All results below come from a machine-learned surrogate that estimates what the named method would give; none is a calculation or measurement. Some random noise has been added.

At the ML-predicted HSE06 level, the pair binding strength (energy by which the neutral pair lies below its separate neutral constituents) for a defect pair in SiC (F-43m) with the O interstitial next to the Zn_i defect is about 1.53 eV.
Method: ML-predicted HSE06; property: pair binding energy; structure: an extra N atom between lattice sites and substitutional Sb on the O site on neighbouring sites in bixbyite In2O3 (remark: all defects neutral); value: 2.43 eV.
According to ML-predicted HSE06, the neutral-state binding energy for Mo at a site normally held by Si paired with C at a site normally held by Si at nearest-neighbour distance in silicon equals 1.1 eV.
Evaluating the minimum segregation energy (interface minus semiconductor interior, at the most favourable site) for the Hf2Si (CuAl2 type)/Ge(001) heterointerface hosting the C interstitial (remark: an idealized interface) with ML-predicted r2SCAN gives -4.4 eV.
ML-predicted HSE06 pair binding strength (energy by which the neutral pair lies below its separate neutral constituents) for one Mn atom in place of a host Hf atom and Al at an interstitial site side by side in HfSiO4 (I41/amd): 7.5 eV.
For the binding energy (energy released when two neutral defects form a neutral pair) of Ca on a host lattice site immediately neighbouring one Pd atom in place of a host Si atom in Si (Fd-3m), ML-predicted HSE06 yields about 1.9 eV.
As for the Fe_i defect at the boundary between Si(110) and a film of TaC (remark: an idealized interface), the interfacial dopant segregation energy with ML-predicted r2SCAN comes out at -2.50 eV.
When Si occupying one Ge site where ZrGe2 meets Ge(111) (remark: an idealized interface) is treated with ML-predicted r2SCAN, the minimum segregation energy (interface minus semiconductor interior, at the most favourable site) is about 0.05 eV.
The ML-predicted r2SCAN value of the interfacial dopant segregation energy for B substituting for Si at the interface that Si(110) forms with BaGe6 (remark: an idealized interface) is -0.70 eV.
